Machine-learned estimates follow: all values approximate what the named method would give, and none is a calculation or measurement. Some random noise has been added.

For a monovacancy with three Mg and one Ga substituted in its first shell in germanium (remark: all defects neutral), the total vacancy-dopant binding energy at the ML-HSE06 level of theory is 4.2 eV.
Applied to the Nb interstitial at the interface that Si(110) forms with Be (remark: an idealized interface), ML-r2SCAN gives the segregation energy (best interface site versus semiconductor bulk, negative values favour pile-up) as -2.29 eV.
The predicted segregation energy (best interface site versus semiconductor bulk, negative values favour pile-up) for an interstitial S atom at an interface site in the Zr5Pb3 (relaxed from COD 1522609)/Si(001) stack (remark: an idealized interface), using ML-r2SCAN, is -3.5 eV.
For an interstitial Ag atom at the interface of Si(001) with an overlayer of amorphous Hf0.5Zr0.5O1.45N0.36 (remark: an idealized interface; a learned potential made the glass), the ML-r2SCAN dopant segregation energy (positive if the dopant prefers the semiconductor interior to every interface site) is -1.9 eV.
Using ML-HSE06, we find that the neutral-state binding energy for the Na interstitial next to one F atom in an interstitial position in orthorhombic Si2N2O is 4.49 eV.
Q: What is the ML-HSE06 pair stabilization energy (energy saved by combining two neutral defects into a neutral complex) for Cu occupying one Ga site as a nearest neighbour of an empty P lattice site in zinc-blende GaP? A: 2.57 eV.
ML-HSE06 incremental binding energy (separate cluster and interstitial minus the combined complex, all neutral) for an extra Cu atom between lattice sites trapped by the In3V complex in germanium: about 1.70 eV.
Estimated bulk-to-interface transfer energy (dopant energy at the best interface site minus that in the semiconductor) for interstitial Pt located at the Si(111)/Bi (arsenic type) boundary (remark: an idealized interface) (ML-r2SCAN): about -1.4 eV.
This section concerns Sr substituting for Ge in the first coordination shell of Fe at an interstitial site in germanium, whose neutral complex binding energy in ML-HSE06 is 2.1 eV.
What does ML-r2SCAN give for the relaxed separation energy per unit area of the Mo(110)/TaN-ended ε-Fe2N-type Ta2N(11-21) boundary decorated with 7.8 atoms/nm² of N (remark: not checked against measurements)? 3.52 J/m2.
This section concerns Ru2Si on Ge(111) with the N_i defect at the interface (remark: an idealized interface), whose interface segregation energy in ML-r2SCAN is -1.9 eV.
ML-HSE06 predicts the pairing energy (isolated neutral defects minus neutral pair, positive if bound) for a pair of adjacent defects in SnO comprising one Nb atom in an interstitial position and a single Hf atom replacing Sn to be about -0.5 eV.
With ML-r2SCAN, the segregation energy (minimum dopant energy over interface sites minus its energy within the semiconductor) for an extra S atom between lattice sites at the Si(111) face beneath a layer of Cr (remark: an idealized interface) is -2.3 eV.
We consider Sb at a site normally held by Si and N substituting for Ge on neighbouring sites in SiGe, ordered as zinc blende (the real alloy is random), for which the ML-HSE06 pair stabilization energy (energy saved by combining two neutral defects into a neutral complex) is 1.71 eV.
Here the interfacial dopant segregation energy for S occupying one Si site at the interface of amorphous La0.9Ga0.1O1.5 on SiGe(001) (remark: an idealized interface; a learned potential made the glass) is given by ML-r2SCAN as about -1.7 eV.
According to ML-HSE06, the pair stabilization energy (energy saved by combining two neutral defects into a neutral complex) for a single O interstitial and one Fe atom in place of a host Ge atom on neighbouring sites in SiGe, ordered as zinc blende (the real alloy is random) equals 0.4 eV.
